Estimates from a network trained on simulations for possibly hypothetical materials

Q: What does ML-r2SCAN give for HoNiIn4 (space group Cmcm)?
A: The plasma frequency is 4.25 eV.

Q: What does ML-r2SCAN+rVV10 give for Th3V2Te19Rh22 (space group Imm2)?
A: The plasma frequency is 1.45 eV.